Estimates, from a fitted model

Columns: ML-estimated band-gap energy [eV]; ML-estimated ε_∞
Rb$_{2}$CuCl$_{1.3}$Br$_{2.7}$ 1.79, 3.39
Al0.44Ga0.56As 1.97, 9.5
Cs$_{3}$Bi$_{1.53}$Sb$_{0.47}$Br$_{9}$ 2.47, 4.28
Nd(GdO$_{2}$)$_{3}$ 5.16, 4.11
Sr$_{2}$BaO$_{2.85}$S$_{0.15}$ 4.34, 3.68
CsAlTe$_{2}$ 2.76, 4.55
In8S3.17Se11.83 1.64, 8.0
La$_{1.92}$Cr$_{0.08}$SeO$_{2}$ 2.96, 5.1